# Learned estimates of DFT results for known or invented materials

formula, symmetry, theory, valence-band hole effective mass within the ab plane [m0]
CsPrO2, R-3m, ML-r²SCAN+rVV10, 1.85
K2ZnBr4, "I4/mmm, no. 139", ML-r²SCAN+rVV10, 1.17
NaScTe2, R-3m, ML-r²SCAN+rVV10, 0.304
Cs2CdBr4F2, "I4/mmm, no. 139", ML-r²SCAN+rVV10, 1.30
NaBa3SbO6, "R-3c, no. 167", ML-r2SCAN meta-GGA, 5.0
Cs2LaNb2O7Cl, P4/mmm, ML-r2SCAN meta-GGA, 1.59
Mo3O4, "I41/amd, no. 141", ML-r²SCAN+U, 2.63
NaCa2PS, "P4/mmm, no. 123", ML-r2SCAN meta-GGA, 0.54
Li2RbSb2Br9, "P-3m1, no. 164", ML-r²SCAN+rVV10, 1.94
Pu4CrBiPbO12, P42nm, ML-r²SCAN+U, 10.4
WTi3(SbO4)6, "R3, no. 146", ML-r2SCAN meta-GGA, 9.3
Ca3CoYO6, "R-3c, no. 167", ML-r²SCAN+U, 5.2
Ca4GdSb3O13, R3m, ML-r2SCAN meta-GGA, 2.89
NaSrCoWO6, R3m, ML-r²SCAN+U, 4.0
La4Ag4AsP3F4, P4/nmm, ML-r2SCAN meta-GGA, 0.245
Rb2RaMo2O8, "R-3m, no. 166", ML-r2SCAN meta-GGA, 6.0
Cs3Cu3Bi2, "R-3m, no. 166", ML-r²SCAN+rVV10, 1.18
LiAl2VN4, "I-42m, no. 121", ML-r2SCAN meta-GGA, 1.36
LaMg2H7, "P41212, no. 92", ML-r2SCAN meta-GGA, 1.47
Ca6ScCr(BO3)6, R-3, ML-r²SCAN+U, 15.1
CsKSnCl6, "P312, no. 149", ML-r²SCAN+rVV10, 20.9
Ca3N2, P-3m1, ML-r²SCAN+rVV10, 2.30
CaAl2Cl8, "I41/acd, no. 142", ML-r²SCAN+rVV10, 9.2
EuSrS2O8, "P3, no. 143", ML-r2SCAN meta-GGA, 48
Tl2PbAs2S6, P-3, ML-r²SCAN+rVV10, 1.31
SrZn3SiSn2O10, I4/mmm, ML-r2SCAN meta-GGA, 1.91
Na2CaAg2Sb2, "R-3m, no. 166", ML-r²SCAN+rVV10, 0.160
Mg2Ti3O8, P63mc, ML-r2SCAN meta-GGA, 6.4
K4CaF6, "R-3c, no. 167", ML-r2SCAN meta-GGA, 29.1
K2MgBr2H2, "I4/mmm, no. 139", ML-r²SCAN+rVV10, 1.89
Sr2Sm3Si3O12F, "P63/m, no. 176", ML-r2SCAN meta-GGA, 12.7
YbRh(BO3)2, "R-3, no. 148", ML-r²SCAN+U, 3.9